{"compound": "ordered Ta0.25Nb0.75Te2", "space_group": "P2/m, #10", "method": "ML-rev-vdW-DF2", "formation energy [eV per atom]": -0.41}
{"compound": "Sr3Rh4Mg13", "space_group": "Pm-3n", "method": "ML-r²SCAN", "formation energy [eV per atom]": -0.26}
{"compound": "Ni13Ga2", "space_group": "P-1, #2", "method": "ML-r²SCAN", "formation energy [eV per atom]": -0.09}
{"compound": "TlBiO4", "space_group": "Pmc21", "method": "ML-r²SCAN", "formation energy [eV per atom]": -0.73}
{"compound": "Ca3Ag4Zn7", "space_group": "C2/m", "method": "ML-r²SCAN", "formation energy [eV per atom]": -0.23}
{"compound": "Ca3Zn3Ni2O6", "space_group": "Pm, #6", "method": "ML-r²SCAN", "formation energy [eV per atom]": -1.94}
{"compound": "Th2Fe2Sb11Mo6Au3", "space_group": "Pnma, #62", "method": "ML-r²SCAN", "formation energy [eV per atom]": -0.24}
{"compound": "NaRhO3", "space_group": "I4/m, #87", "method": "ML-r²SCAN", "formation energy [eV per atom]": -1.08}
{"compound": "HgZr3O4F6", "space_group": "Fm-3m, #225", "method": "ML-r²SCAN", "formation energy [eV per atom]": -3.46}
{"compound": "La4PtBr5", "space_group": "C2/m", "method": "ML-r²SCAN", "formation energy [eV per atom]": -1.82}
{"compound": "AsS2", "space_group": "C2, #5", "method": "ML-vdW-DF3-opt2", "formation energy [eV per atom]": -0.08}
{"compound": "PdP4F12", "space_group": "I-43m, #217", "method": "ML-r²SCAN", "formation energy [eV per atom]": -2.40}
{"compound": "MoSb3C8N8H20F24", "space_group": "P1", "method": "ML-r²SCAN+rVV10", "formation energy [eV per atom]": -1.28}
{"compound": "BaBiBS4", "space_group": "P-1, #2", "method": "ML-rev-vdW-DF2", "formation energy [eV per atom]": -1.01}
{"compound": "YCu2B2", "space_group": "I4/mmm, #139", "method": "ML-r²SCAN", "formation energy [eV per atom]": -0.36}
{"compound": "Ir3Ge4", "space_group": "Pnma, #62", "method": "ML-r²SCAN", "formation energy [eV per atom]": -0.31}
{"compound": "CsK2CuBr5", "space_group": "I422, #97", "method": "ML-r²SCAN+U+rVV10", "formation energy [eV per atom]": -1.46}
{"compound": "Mo2Ru5GaB2", "space_group": "P4/mbm", "method": "ML-r²SCAN", "formation energy [eV per atom]": -0.33}
{"compound": "Fr3CsK4Rb4As4", "space_group": "F-43m, #216", "method": "ML-r²SCAN", "formation energy [eV per atom]": -0.44}
{"compound": "SrTeP2Ir2Pb", "space_group": "P3221, #154", "method": "ML-r²SCAN+rVV10", "formation energy [eV per atom]": -0.74}
{"compound": "Co2Ag2Cu", "space_group": "I4/mmm, #139", "method": "ML-r²SCAN", "formation energy [eV per atom]": 0.14}
{"compound": "CaLaZnSnN3", "space_group": "P4/n, #85", "method": "ML-MS2", "formation energy [eV per atom]": -0.70}
{"compound": "Y5Mg5Bi5Pd3Au2", "space_group": "P-3m1, #164", "method": "ML-r²SCAN", "formation energy [eV per atom]": -0.81}
{"compound": "Al7Ru", "space_group": "Fm-3m", "method": "ML-r²SCAN", "formation energy [eV per atom]": -0.13}
{"compound": "MgPtZn", "space_group": "Imma, #74", "method": "ML-GGA-PBEsol", "formation energy [eV per atom]": -0.61}
{"compound": "YSc2", "space_group": "Cmcm", "method": "ML-r²SCAN", "formation energy [eV per atom]": 0.06}
{"compound": "Y3Ni4Ge4", "space_group": "I-43m, #217", "method": "ML-r²SCAN", "formation energy [eV per atom]": -0.73}
{"compound": "Sc4NbAs5", "space_group": "I4/mmm, #139", "method": "ML-r²SCAN", "formation energy [eV per atom]": -1.34}
{"compound": "Hg8Cd7NbTe8S8", "space_group": "P1", "method": "ML-r²SCAN+rVV10", "formation energy [eV per atom]": -0.34}
{"compound": "Ba2CoNi4Sn5Ge3", "space_group": "I-4m2, #119", "method": "ML-r²SCAN", "formation energy [eV per atom]": -0.31}
{"compound": "BaHf6N8", "space_group": "P2/m", "method": "ML-r²SCAN+rVV10", "formation energy [eV per atom]": -1.84}
{"compound": "Sc4Fe2PbAg", "space_group": "R-3m, #166", "method": "ML-r²SCAN", "formation energy [eV per atom]": -0.16}